# ML estimates for real and hypothetical materials

compound & symmetry & case & theory & remark & defect formation energy for a midgap Fermi level, minimized over the allowed atomic chemical potentials [eV] \\
\hline
silver indium sulfide (AgInS2) & Pna21 & point defect As_i & an ML model of the study of a defect (r²SCAN, against HSE06's band edges) & further charges may be stable & 2.05 \\